Approximate values: calculated results with some random noise added.

Within the approximate r2SCAN approximation, the relative energy when replacing Ge in the 4th Ge atomic layer (main interface site taken as zero) for B in place of Ge at the interface of GaAs on Ge(110) (1.46×10¹⁴ per cm²) takes the value about -0.02 eV.
Q: What is the approximate HSE06 + spin-orbit coupling segregation energy E_seg from the bulk for B in a void on the film side of the a-Co0.50Si0.50/Si interface (sample 1, site 1, coordinated by 1 Co and 3 Si)? A: about -1.2 eV.
This section concerns the H–C complex (H_i–C_N) in beta-Si3N4, whose pair binding energy ((C_N-H_i)′′ from C_N′ + H_i′, energy cost of separating the pair) in approximate PBE0 is about -0.54 eV.
The value we adopt for the approximate r2SCAN+rVV10 with HSE06 band edges valence band offset (AlInAs2 relative to Rb2SnCl6) of AlInAs2(100) (P-4m2) [zincblende (110)] on top of Rb2SnCl6(110) (Fm-3m) is about 4.2 eV.
Within approximate HSE06, the metastable (+/0) level relative to the valence band maximum for the Cd–C complex (CdIn–CP) in InP (remark: C_P–Cd_In can rearrange into a lower defect) comes to about 0.2 eV.
The approximate HSE06 + spin-orbit coupling number for the segregation energy E_seg from the bulk of wide sample 3 of the contact of amorphous Ti0.50(Si,Ge)0.50 on Si0.5Ge0.5 with Ge replaced by Se at plane 4, site 5 (1 Ge and 3 Si neighbours) is -1.45 eV.
With exchange and correlation described by approximate r2SCAN+rVV10 with HSE06 band edges, the valence band offset (LaAlO3 relative to AlP) for LaAlO3(10-14) (R-3c) on top of AlP(110) (F-43m) is -3.0 eV.
This section concerns diffusion of Hf-site W via Hf vacancies in polar orthorhombic HfO2 (doubly negative), whose barrier to migration in the [1 0 0] direction in approximate HSE06 is 2.7 eV.
Turning to S substituting for Ge in plane 4 (site 3, 1 Ge and 3 Si neighbors) at the a-Ti0.33(Si,Ge)0.67/Si0.5Ge0.5 interface, sample 4, the approximate r2SCAN (Ansatz, on VASP's structure) electron barrier height shift amounts to about -0.6 eV.
